Machine-learning estimates, not calculations

Compound	Symmetry	System	Functional	Remark	Result
monoclinic HfO2	P21/c	Sr_Hf–Ba_Hf pair	surrogate HSE06	shallow levels aren't counted	(2-/4-) transition level above the valence band 2.27 eV
monoclinic ZrO2	-	N_O–Ba_Zr pair	estimated HSE06	-	binding energy Eb ((Ba_Zr-N_O)^{2+} formed from Ba_Zr^{0} + N_O^{2+}, positive means attraction) 2.72 eV
GaN	-	O_N–As_Ga pair	ML-HSE06	-	binding energy Eb ((As_Ga-O_N)^{+} formed from As_Ga^{0} + O_N^{+}, positive means attraction) 0.88 eV
monoclinic Ga2O3	-	V_Ga–Mo_Ga pair	estimated HSE06	shallow levels aren't counted	(+/0) donor level above the valence band 1.22 eV
4H-SiC	P63mc	Mo_C–Mg_Si pair	ML-estimated HSE06	-	binding energy Eb ((Mg_Si-Mo_C)^{+} formed from Mg_Si^{-} + Mo_C^{2+}, positive means attraction) 2.27 eV
HfZrO4	Pc	K on Hf's site next to interstitial K, an ordered alloy	ML-estimated HSE06	-	binding energy Eb ((K_Hf-K_i)^{2+} formed from K_Hf^{+} + K_i^{+}, positive means attraction) 0.27 eV
theta-Al2O3	-	Zn_Al–F_O pair	ML-predicted HSE06	shallow levels aren't counted	(+/0) donor level above the valence band 0.34 eV
tetragonal SrTiO3	-	Lu_Ti–Cd_Ti pair	estimated HSE06	-	binding energy Eb (neutral pair from neutral constituents, positive means attraction) 0.25 eV
GeO2	P3121	H_i migration, α-quartz, charge state -1	ML-predicted HSE06	-	migration barrier 0.88 eV
alpha-quartz SiO2	P3221	P on Si's site next to S on O's site	surrogate HSE06	-	binding energy Eb ((P_Si-S_O)^{-} formed from P_Si^{-} + S_O^{0}, positive means attraction) 1.2 eV
diamond (C)	-	substitutional vanadium next to substitutional bismuth	ML-estimated HSE06	-	binding energy Eb (neutral pair from neutral constituents, positive means attraction) 2.72 eV
Y2O3	Ia-3	Ni_i migration, bixbyite, charge state +1	ML-HSE06	-	migration barrier 0.9 eV
rhombohedral LaAlO3	R-3c	Ti_Al–K_La pair	ML-HSE06	-	binding energy Eb (p-type limit, EF = Ev, positive means attraction) -0.04 eV
AlN	-	Fe_Al–C_Al pair	ML-predicted HSE06	-	binding energy Eb ((C_Al-Fe_Al)^{+} formed from C_Al^{+} + Fe_Al^{0}, positive means attraction) 0.25 eV
Si	-	carbon–vacancy pair moving on the silicon sublattice, charge state -1	ML-predicted r2SCAN	-	migration barrier 2.5 eV
2H-WSe2	-	Re_W–F_Se pair	ML-estimated HSE06	-	binding energy Eb ((F_Se-Re_W)^{0} formed from F_Se^{0} + Re_W^{0}, positive means attraction) 0.61 eV